Estimated by a model fitted to DFT

- cubic Na(110)/rhombohedral TlBiTe<sub>2</sub>(10-14) stack: ML-estimated r2SCAN+rVV10 (remark: this method failed a lab check: work of separation) work of separation per unit area 0.9 J m-2
- Cd(0001) bonded to NaTaO<sub>3</sub>(010): ML-estimated r2SCAN+rVV10 (remark: this method failed a lab check: a work of adhesion's change between two substrates) interface separation energy 0.5 J m-2
- orthorhombic Ag<sub>2</sub>O<sub>3</sub>(010)/tetragonal BaO<sub>2</sub>(001) stack: ML-estimated r2SCAN+rVV10 work of separation per unit area 1.2 J m-2
- W(110) (Im-3m)/tetragonal TiAl<sub>3</sub>(101) stack: ML-estimated r2SCAN+rVV10 work of separation per unit area 4.2 J m-2
- Pm-3m Cu3Au(100) on I-42m Ag2ZnSnS4(103): ML-estimated r2SCAN+rVV10 (remark: this method failed a lab check: work of separation) work of separation per unit area 2 J m-2
- Immm K2PtS2(001) on P42/mnm SnO2(100): ML-estimated r2SCAN+rVV10 work of separation per unit area 0.6 J m-2
- cubic SrTiO<sub>3</sub>(100)/cubic TiPtSn(100) stack: ML-estimated r2SCAN+rVV10 work of separation per unit area 1.3 J m-2
- cubic Fe(110)/tetragonal SnO<sub>2</sub>(101) stack: ML-estimated r2SCAN+rVV10 (remark: this method failed a lab check: work of separation) work of separation per unit area 2.9 J m-2